Rough figures, taken from calculations and perturbed at random

With approximate HSE06, we obtain for substitutional S on the O sublattice next to a F atom at an interstitial site in monoclinic HfO2 [P21/c] (remark: S_O–F_i(+3) can rearrange into a lower defect; S_O–F_i can rearrange into a lower defect; the host may rearrange around S_O–F_i(+3)) a transition level above valence band (+3/+2) of 1.8 eV. With approximate HSE06, we obtain for the Ge_C-Mg_C complex in C [Fd-3m] a ε(+1/0) above the valence band maximum of 0.36 eV. Calculations on the N_O-Zn_Al complex in alpha-Al2O3 with approximate HSE06 (remark: N_O–Zn_Al(+4) may not be converged; the host may rearrange around N_O–Zn_Al(+3)) yield a location of ε(+4/+3) above the valence band edge of 0.31 eV. With approximate HSE06, we obtain for N on O's site next to Si on Ga's site in beta-Ga2O3 [C2/m] a +2/+1 ionization level above the VBM of 0.57 eV. Calculations on C on O's site next to C on O's site in monoclinic ZrO2 [P21/c] with approximate HSE06 (remark: a level of C_O–C_O may be missing) yield a location of ε(+2/+1) above the valence band edge of 3.23 eV. With approximate HSE06, we obtain for a complex of the N_O substitutional defect and the Y_Zr substitutional defect at nearest-neighbour separation in Hf0.5Zr0.5O2 in hafnia's polar orthorhombic form, with Hf and Zr in alternate (001) planes (remark: the host may rearrange around N_O–Y_Zr(+4); N_O–Y_Zr(+4) may not be converged) a transition level above valence band (+4/+3) of 1.31 eV. Calculations on Ga on Ti's site next to Nb on Ti's site in rutile TiO2 with approximate HSE06 (remark: sensitive to the host's soft mode) yield a +1/0 ionization level above the VBM of 0.1 eV. With approximate HSE06, we obtain for the O interstitial next to the Si monovacancy in diamond cubic Si a transition level above valence band (0/-1) of 1.19 eV. Calculations on a nearest-neighbor pair of a S vacancy and Ta at a Mo site in molybdenite (MoS2) [P63/mmc] with approximate HSE06 (remark: at or just beyond a band edge in HSE06) yield a 0/-1 level, VBM-referenced of -0.31 eV. Calculations on the nearest-neighbour pair of a single Ga atom replacing Si and the Ga-on-Si substitution in SiGe, ordered as zinc blende (the real alloy is random) with approximate HSE06 yield a thermodynamic -1/-2 level above the valence band of 0.87 eV. Calculations on the N_O-Si_Hf pair in zircon-type HfSiO4 with approximate HSE06 yield a +1/0 charge-state transition energy above the VBM of 2.11 eV. With approximate HSE06, we obtain for O at a S site next to a missing W atom in 2H-WS2 (remark: O_S–v_W(-3) may not be converged) a -2/-3 level relative to the VBM of 0.89 eV. Calculations on an extra, interstitial N atom paired with an extra, interstitial N atom in wurtzite AlN with approximate HSE06 yield a thermodynamic 0/-1 level above the valence band of 3.76 eV. Calculations on one F atom in place of a host O atom with the H_i defect as its nearest neighbour in cubic Sc2O3 [Ia-3] with approximate HSE06 yield a transition level above valence band (+2/0) of 3.86 eV. Calculations on the nearest-neighbour pair of the O monovacancy and the Zr-on-Si substitution in α-quartz SiO2 with approximate HSE06 yield a ε(0/-1) above the valence band maximum of 6.92 eV. Calculations on the complex formed by vanadium replacing Si and P replacing Si in 4H-carborundum with approximate HSE06 (remark: at or just beyond a band edge in HSE06) yield a (0/−1) charge transition level above the VBM of 3.02 eV.